According to ML-r2SCAN meta-GGA, a neutral Mg vacancy in Mg2Sn in Fm-3m (Mg-rich) has a formation enthalpy of 1.2 eV.
At the ML-r2SCAN+rVV10 level, NdOCl (001) covered by In (110) (remark: this method failed a lab check) shows a work per unit area to separate the interface into two free surfaces of 0.3 J/m2.
According to ML-HSE06+SOC, In0.3125Ga0.6875Sb/Al0.625Ga0.375Sb on InP(001) (remark: this method failed a lab check) has a valence-band offset (first layer minus the second layer) of 0.4 eV.
At the ML-r2SCAN+rVV10 level, a-Ba–Ge–As (33 at.% Ba, 55 at.% Ge and 12 at.% As) (remark: a learned potential made the glass) shows a mass density of 5.2 g/cm3.